Formula	Symmetry	Theory	Predicted band gap [eV]
TiVFe4Si2	P4/mmm	ML-r²SCAN	0.00